Properties predicted by machine learning.

| formula | symmetry | functional | remark | result |
|---|---|---|---|---|
| amorphous Hf51Si49 oxynitride with 37% N | - | ML-r2SCAN with HSE06's shift | a learned potential made the glass; this method failed a lab check | estimated Tauc-plot optical bandgap 4.0 eV |
| ScAu on O-terminated diamond(111) | - | ML-r2SCAN with HSE06 band edges | this method failed a lab check | n-type barrier height 4.0 eV |
| orthorhombic magnesium vanadium oxide MgV$_{2}$O$_{4}$ | Fddd, no. 70 | ML-r2SCAN+U | - | m$_{e}$* 6 m_0 |
| Pd2Zn3In | P6/mmm | ML-r²SCAN | - | estimated band gap E$_{g}$ 0.0 eV |